Approximate values from a learned model for materials that may not exist:

[ML-r²SCAN+rVV10] ordered W0.5Mo0.5TeS in Pmma: enthalpy of formation = -0.58 eV per atom